Neural-network predictions for possibly hypothetical materials (not first-principles results)

F-43m CuCl(100) on Pmc21 AlGaP2(100) [wurtzite (11-20)]
functional: ML-r2SCAN+rVV10 with HSE06 band edges
valence offset (film less substrate): -0.18 eV

Fm-3m CdO(100) on F-43m InSb(110)
functional: ML-r2SCAN+rVV10 with HSE06 band edges
valence offset (film less substrate): -1.61 eV

Pm-3m PbTiO3(100) grown on R-3c MgCO3(10-14)
functional: ML-r2SCAN+rVV10 with HSE06 band edges
valence offset (film less substrate): 1.95 eV

Pnma Sb2S3(100) grown on Pca2_1 ZrO2(210)
functional: ML-r2SCAN+rVV10 with HSE06 band edges
valence offset (film less substrate): 2.04 eV

F-43m BP(110) grown on F-43m GaAs(100), fit 2
functional: ML-r2SCAN+rVV10 with HSE06 band edges
valence offset (film less substrate): -0.33 eV

P-3m1 CaZn2As2(0001) grown on P-62m CaAgP(10-10)
functional: ML-r2SCAN+rVV10 with HSE06 band edges
valence offset (film less substrate): -0.56 eV

Pa-3 PtP2(110) grown on Fd-3m Ge(110)
functional: ML-r2SCAN+rVV10 with HSE06 band edges
valence offset (film less substrate): -0.80 eV

Fd-3m Ge(100) grown on I-42m Cu2HgSiTe4(001)
functional: ML-r2SCAN+rVV10 with HSE06 band edges
valence offset (film less substrate): 0.53 eV

F-43m CuCl(110) grown on I-42d CuBS2(101)
functional: ML-r2SCAN+rVV10 with HSE06 band edges
valence offset (film less substrate): 0.01 eV

Pmc2_1 ScAlN2(100) [wurtzite (11-20)] grown on P-3m1 Mg3Nb6O11(0001)
functional: ML-r2SCAN+rVV10 with HSE06 band edges
valence offset (film less substrate): -1.46 eV

Fddd Sc2Te3(001) grown on Pc Ag2ZnSiS4(010)
functional: ML-r2SCAN+rVV10 with HSE06 band edges
valence offset (film less substrate): 1.71 eV

P-3m1 MgCl2(0001) grown on Cmcm TlI(001)
functional: ML-r2SCAN+rVV10 with HSE06 band edges
valence offset (film less substrate): -3.37 eV